Estimates for ideal, clean interfaces

At the ML-predicted r²SCAN+rVV10 level, the tetragonal Gd₂BiO₂(001)/orthorhombic Zn₂SnO₄(001) [spinel (100)] interface (remark: this method failed a lab check: work of separation) shows a work of separation per unit area of 2.76 J m-2.

According to ML-predicted r²SCAN+rVV10, the cubic Li(110)/cubic Ti₃InN(110) interface has a work of separation per unit area of 2.14 J m-2.

At the ML-predicted r²SCAN+rVV10 level, the interface between Sr(001) and Na₂O(110) (remark: this method failed a lab check: a work of adhesion's change between two substrates) shows an interface separation energy of 0.98 J m-2.

According to ML-predicted r²SCAN+rVV10, the hexagonal LaGa₂(0001)/hexagonal Si₃N₄(0001) interface (remark: this method failed a lab check: work of separation) has a work of separation per unit area of 3.33 J m-2.

According to ML-predicted r²SCAN+rVV10, the cubic LaSn₃(100)/orthorhombic AuSn₄(010) interface has a work of separation per unit area of 1.47 J m-2.

At the ML-predicted r²SCAN+rVV10 level, the tetragonal IrO₂(100)/cubic TiC(100) interface shows a work of separation per unit area of 3.04 J m-2.

At the ML-predicted r²SCAN+rVV10 level, the tetragonal TiAl₃(001)/cubic Rh₂P(110) interface shows a work of separation per unit area of 3.83 J m-2.

According to ML-predicted r²SCAN+rVV10, the orthorhombic Mg₂SiO₄(100)/tetragonal MnF₂(100) interface has a work of separation per unit area of 0.79 J m-2.

According to ML-predicted r²SCAN+rVV10, P-3m1 Ti2O(10-10) on I4/mcm Hf2Si(211) has a work of separation per unit area of 4.25 J m-2.

At the ML-predicted r²SCAN+rVV10 level, the tetragonal TaP(101)/orthorhombic GeAsSe(001) interface (remark: this method failed a lab check: work of separation) shows a work of separation per unit area of 1.18 J m-2.

At the ML-predicted r²SCAN+rVV10 level, the cubic YPt₃(110)/cubic Cs₂TeCl₆(110) interface (remark: this method failed a lab check: work of separation) shows a work of separation per unit area of 1.3 J m-2.

At the ML-predicted r²SCAN+rVV10 level, Fm-3m Rb2PtCl6(111) on P-3m1 Nd2O3(0001) shows a work of separation per unit area of 0.87 J m-2.

According to ML-predicted r²SCAN+rVV10, Pm-3m ThRh3(110) on F-43m CdS(110) (remark: this method failed a lab check: work of separation) has a work of separation per unit area of 2.52 J m-2.

At the ML-predicted r²SCAN+rVV10 level, the orthorhombic Co₂Si(001)/tetragonal CoPt(100) interface shows a work of separation per unit area of 5 J m-2.

At the ML-predicted r²SCAN+rVV10 level, the hexagonal Tm(0001)/cubic AcH₂(111) interface shows a work of separation per unit area of 1.76 J m-2.

At the ML-predicted r²SCAN+rVV10 level, Pnma ZrGe(001) on Fd-3m ZrW2(110) shows a work of separation per unit area of 3.18 J m-2.